Machine-learning estimates, not calculations

zinc blende Si0.5Ge0.5, Ga–C complex (Ga_Si–C_Ge), ordered alloy by surrogate DFT-HSE06 → binding energy of the complex for EF at the VBM (energy released on pairing) 0.35 eV
argutite (GeO2), Ga–Cl complex (Ga_O–Cl_O) by ML-DFT-HSE06 → binding energy of the complex for neutral pair from neutral constituents (energy released on pairing) 1.92 eV
quartz (SiO2) in No. 154, Ge–Be complex (Ge_Si–Be_Si) by surrogate DFT-HSE06 → binding energy of the complex for Be_Si^{-2} + Ge_Si^{0} → (Be_Si–Ge_Si)^{-2} (energy released on pairing) 0.14 eV
C in Fd-3m, Ge on C's site next to Pd on C's site by ML-DFT-HSE06 (remark: shallow levels aren't counted) → ε(+1/0) − Ev 1.48 eV